# Machine-learning estimates for possibly hypothetical materials (not calculations)

[ML-DFT (r2SCAN)] RhTaHf3 (space group #107): A_U = 0.239